Source of all values: a machine-learned model estimating the named method's output, not calculations or measurements. Some random noise has been added.

Method: estimated HSE06; property: overall binding energy; structure: a vacancy decorated with one Ge and one Be on adjacent substitutional sites in silicon (remark: all defects neutral); value: 2.1 eV.
The estimated HSE06 prediction for the binding energy of a defect pair in Si (Fd-3m) with one Ru atom in an interstitial position next to Sc at a site normally held by Si (remark: all defects neutral) is about 2.43 eV.
The table lists the estimated r2SCAN work of separation (relaxed, with the impurity staying on whichever surface gives the lower energy) for the Fe(110)-on-O-ended delafossite-type PdCoO2(0001) interface carrying a sheet density of 4.4e14 O atoms per cm² (remark: not checked against measurements) as about 2.06 J/m².
Estimated HSE06 pair binding strength (energy by which the neutral pair lies below its separate neutral constituents) for Cd occupying one Ge site directly beside one H atom in an interstitial position in germanium: 1.8 eV.
Estimated HSE06 predicts the pairing energy (isolated neutral defects minus neutral pair, positive if bound) for a pair of adjacent defects in Si (Fd-3m) comprising a single Ag interstitial and Ge at a site normally held by Si to be 0.1 eV.
The value we adopt for the estimated r2SCAN relaxed film-substrate work of separation of the interface between Ba(110) and Ta2Si(112) (CuAl2 structure) containing an amount of B equivalent to 1.38 ML (remark: not checked against measurements) is 2.10 J/m².
[estimated HSE06] The neutral-state binding energy for a pair of adjacent defects in SiGe (F-43m) comprising the Fe_i defect and an extra Ag atom between lattice sites is about 0.9 eV.
The table lists the estimated HSE06 defect-pair binding energy (all species neutral, positive for attraction) for diamond with substitutional B sitting right next to Zn on the C sublattice as about 1.73 eV.
For the bulk-to-interface segregation energy of one Ag atom in an interstitial position at the interface of Si(111) with an overlayer of TaRu (remark: an idealized interface), estimated r2SCAN yields -2.2 eV.
Within the estimated r2SCAN+rVV10 approximation, the relaxed separation work for Sn(100) on Ni2B(101) (CuAl2 structure) with an amount of F equivalent to 1.38 ML where the two meet (remark: this method has passed no lab check, and failed one on pairs that react) takes the value 1.1 J/m².
At the estimated HSE06 level, the neutral-pair binding energy for a defect pair in Si (Fd-3m) with interstitial Fe next to substitutional Mo on the Si site is about 1.88 eV.
System: the Ga(010)/TiSi(001) (FeB structure) stack with C at a coverage of 1.44 ML between the layers (remark: not checked against measurements); functional: estimated r2SCAN; work of separation (relaxed, with the impurity staying on whichever surface gives the lower energy): about 1.38 J/m2.
With estimated r2SCAN, the segregation energy (negative when the best interface site is more stable than a site inside the semiconductor) for the Zr5Si3/Si(111) interface with an extra Ta atom between lattice sites (remark: an idealized interface) is -3.1 eV.
Modelling Pd(111) deposited over 0.40 ML of H on TiO2(101) (rutile structure) (remark: not checked against measurements) with estimated r2SCAN, one finds that the relaxed work of separation (impurity left on the energetically preferred surface) is 0.31 J/m².
